ML estimates for known or invented materials (not calculations):

Y₅AuTe₄ [I4/m], Y and Au on each other's sites, charge: 0 / ML-DFT (r2SCAN) / close anti-site pair energy: 4.6 eV
ordered In$_{1.75}$Al$_{0.25}$O$_{3}$ [C2/c], one aluminum and one indium atom with their lattice sites swapped, charge: 0 / ML-DFT (r2SCAN) / close anti-site pair energy: 0.3 eV